the Zr4Ru3Zn (100) surface (Pmmm) was studied in ML-RPBE, where its adsorption energy of N by RPBE equals -1.87 eV. Within ML-RPBE, the Nb7Si6Au8Fe7 (001) surface (Amm2) is found to have an adsorption energy of OOH by RPBE of 4.20 eV. Within an ML model of the study of adsorption in HSE06 (starting from r2SCAN's structures), the (10-10) surface of Ga4V2O9 (P-3c1) is found to have an adsorption energy of HCOO by HSE06 of -1.46 eV. the Y12SnP6Se4 (111) surface (C2/m) was studied in an ML model of the study of adsorption in HSE06+D4 (starting from r2SCAN's structures), where its adsorption energy of H by HSE06+D4 equals -0.51 eV.